Values estimated by a neural network for possibly hypothetical materials (not calculations):

Within ML-DFT-r2SCAN, Dy3CoGeSe7 in P63 is found to have a hole effective mass mp* of 1.9 mₑ.